Machine-learning estimates, not calculations

At the estimated HSE06 hybrid DFT level, P_Si-Na_i in low quartz (silica) (remark: shallow levels aren't counted) shows a (2+/0) level's depth below the conduction band minimum of 3.39 eV.
At the ML-HSE06 hybrid DFT level, interstitial Fe next to interstitial Ni in alpha-Al2O3 (R-3c) (remark: shallow levels aren't counted) shows a (6+/5+) level's depth below the conduction band minimum of 7.9 eV.
At the ML-HSE06 hybrid DFT level, Na_Ga-Li_i in β-gallium oxide (C2/m, no. 12) (remark: shallow levels aren't counted) shows a (2+/+) level's depth below the conduction band minimum of 3.86 eV.
At the surrogate HSE06 hybrid DFT level, a vacancy of In next to a vacancy of In in bixbyite In2O3 (Ia-3) (remark: shallow levels aren't counted) shows a (2+/+) level's depth below the conduction band minimum of 2.01 eV.
According to surrogate HSE06 hybrid DFT, P_O-Ni_i in zircon-type ZrSiO4 (remark: shallow levels aren't counted) has a (2+/+) level's depth below the conduction band minimum of 4.22 eV.
According to surrogate HSE06 hybrid DFT, Be on In's site next to Zr on Zn's site in InGaZnO4 (P2/m) (an ordered alloy) (remark: shallow levels aren't counted) has a (2+/+) level's depth below the conduction band minimum of 2.78 eV.
According to estimated HSE06 hybrid DFT, Va_Si-C_i in hafnon (hafnium silicate) (remark: shallow levels aren't counted) has a (−/2−) level's depth below the conduction band minimum of 3.36 eV.
According to ML-predicted HSE06 hybrid DFT, Ga_N-Na_i in wurtzite gallium nitride (remark: shallow levels aren't counted) has a (0/−) level's depth below the conduction band minimum of 0.79 eV.
According to ML-predicted HSE06 hybrid DFT, Sn on Cu's site next to interstitial Be in Cu2O (Pn-3m) (remark: shallow levels aren't counted) has a (3+/2+) level's depth below the conduction band minimum of 1.94 eV.
At the estimated HSE06 hybrid DFT level, As_O-Sc_Ti in tetragonal strontium titanate (I4/mcm, no. 140) (remark: shallow levels aren't counted) shows a (0/−) level's depth below the conduction band minimum of 1.31 eV.
At the ML-predicted HSE06 hybrid DFT level, As on O's site next to W on Hf's site in monoclinic HfO2 (P21/c) (remark: shallow levels aren't counted) shows a (2−/3−) level's depth below the conduction band minimum of 0.11 eV.
At the ML-HSE06 hybrid DFT level, Ti on Mg's site next to interstitial N in MgO (Fm-3m) (remark: shallow levels aren't counted) shows a (0/−) level's depth below the conduction band minimum of 0.76 eV.
At the estimated HSE06 hybrid DFT level, Ga_Si-Zn_Si in β-silicon nitride (P63/m, no. 176) (remark: shallow levels aren't counted) shows a (0/−) level's depth below the conduction band minimum of 5.16 eV.
According to estimated HSE06 hybrid DFT, Cl_i-Cr_i in silicon-I (remark: shallow levels aren't counted) has a (+/0) level's depth below the conduction band minimum of 0.15 eV.
According to ML-estimated HSE06 hybrid DFT, Be_Si-O_C in 3C-silicon carbide (remark: shallow levels aren't counted) has a (+/0) level's depth below the conduction band minimum of 2.19 eV.
At the surrogate HSE06 hybrid DFT level, Be_Zn-C_i in cubic zinc selenide (remark: shallow levels aren't counted) shows a (+/0) level's depth below the conduction band minimum of 1.67 eV.
At the estimated HSE06 hybrid DFT level, Li_Ti-W_Ti in anatase (titanium dioxide) (remark: shallow levels aren't counted) shows a (3+/2+) level's depth below the conduction band minimum of 2.84 eV.
According to estimated HSE06 hybrid DFT, Nb on Ge's site next to P on Ge's site in diamond-cubic Ge (Fd-3m) (remark: shallow levels aren't counted) has a (2+/0) level's depth below the conduction band minimum of 0.49 eV.
At the estimated HSE06 hybrid DFT level, Sc_Zr-Mn_i in monoclinic zirconia (remark: shallow levels aren't counted) shows a (−/2−) level's depth below the conduction band minimum of 0.4 eV.
At the ML-HSE06 hybrid DFT level, Ti_Si-Va_N in sinoite (disilicon dinitride oxide) (remark: shallow levels aren't counted) shows a (0/−) level's depth below the conduction band minimum of 3.18 eV.
At the ML-HSE06 hybrid DFT level, Va_O-Na_i in hexagonal lanthanum oxide (P-3m1, no. 164) (remark: shallow levels aren't counted) shows a (−/2−) level's depth below the conduction band minimum of 0.03 eV.